Estimates, from a fitted model

As a reference point, YbSi$_{2}$Au$_{2}$ [I4/mmm] has an ML-estimated a lattice parameter of 4.398 Å.